1. RuInBa2O6 [P21/c], for T = 300 K: ML-DFT-r2SCAN median phonon lifetime (heat-carrying modes) 5.8 ps